Estimated by a model fitted to DFT

## orthorhombic Bi$_{2}$SiO$_{5}$(100) covered by tetragonal Si$_{3}$Ge(110) [diamond structure (100)]
surrogate r2SCAN+rVV10 results
work of separation: 3.42 J/m²

## P4/mbm Nb3B2(110) on Pmmn Cu3Al(021)
surrogate r2SCAN+rVV10 results
work of separation: 3.79 J/m²

## fcc Pd(100) covered by tetragonal VNi$_{3}$(101)
surrogate r2SCAN+rVV10 results
work of separation: 5.08 J/m²

## L12 NbIr$_{3}$(111) covered by fcc Pd(111)
surrogate r2SCAN+rVV10 results
work of separation: 5 J/m²

## cubic TiRu(110) covered by hexagonal TaB$_{2}$(10$\bar{1}$1)
surrogate r2SCAN+rVV10 results
work of separation: 4.64 J/m²

## hexagonal LaCu$_{2}$(0001) covered by hexagonal MnAs(10$\bar{1}$0)
surrogate r2SCAN+rVV10 results
work of separation: 1.97 J/m²

## zinc-blende ZnTe(111)A covered by tetragonal PdHg(110)
surrogate r2SCAN+rVV10 results
remark: this method failed a lab check: work of separation
work of separation: 0.82 J/m²

## P4/nmm CuMnAs(001) on I4/mmm Ba2SnO4(001)
surrogate r2SCAN+rVV10 results
remark: this method failed a lab check: work of separation
work of separation: 0.91 J/m²

## Pm-3m SrTiO3(110) on Pnma Sb2Se3(101)
surrogate r2SCAN+rVV10 results
work of separation: 0.54 J/m²

## chalcopyrite MgGeP$_{2}$(101) covered by hexagonal MgB$_{2}$(10$\bar{1}$1)
surrogate r2SCAN+rVV10 results
remark: this method failed a lab check: work of separation
work of separation: 1.36 J/m²

## V(110) on B2O3(01−11) (trigonal boria structure)
surrogate r2SCAN+rVV10 results
remark: this method failed a lab check: a work of adhesion's change between two substrates
work of separation: 1.44 J/m²

## I-42d CdSiAs2(110) on P-3m1 CaMg2Sb2(0001)
surrogate r2SCAN+rVV10 results
work of separation: 0.66 J/m²